Rough figures, taken from calculations and perturbed at random

## ferroelectric orthorhombic HfO2, (Y_Hf + Ta_Hf) complex
approximate HSE06 hybrid DFT results
remark: some electrons of Ta_Hf–Y_Hf(-3) may be the host's own
binding energy (positive if they attract) (Ta_Hf(-2) + Y_Hf(-1) → Ta_Hf–Y_Hf(-3)): -0.07 eV